* VAu$_2$/ZnO(0001): ML-r²SCAN with HSE06 band edges (remark: this method failed a lab check) Schottky barrier Φ$_n$ -0.59 eV
* MoPt$_2$Si$_3$/Si(110), with segregated N: ML-r²SCAN with HSE06 band edges (remark: this method failed a lab check) Schottky barrier Φ$_n$ 0.66 eV
* NbNi$_3$/Si(110), with segregated Zr: ML-r²SCAN with HSE06 band edges (remark: this method failed a lab check) Schottky barrier Φ$_n$ 0.44 eV
* MgGa$_2$/Si(111), with segregated Y: ML-r²SCAN with HSE06 band edges (remark: this method failed a lab check) Schottky barrier Φ$_n$ 0.39 eV
* PtGe/Cd$_2$SeTe(001): ML-r²SCAN with HSE06 band edges (remark: this method failed a lab check) Schottky barrier Φ$_n$ 0.13 eV
* VPd$_2$/InGaAs$_2$(110): ML-r²SCAN with HSE06 band edges (remark: this method failed a lab check) Schottky barrier Φ$_n$ -0.03 eV
* Sc3Si5 on SiGe(001): ML-r²SCAN with HSE06 band edges (remark: this method failed a lab check) Schottky barrier Φ$_n$ 0.27 eV
* WB2 on Si(111): ML-r²SCAN with HSE06 band edges (remark: this method failed a lab check) Schottky barrier Φ$_n$ 0.59 eV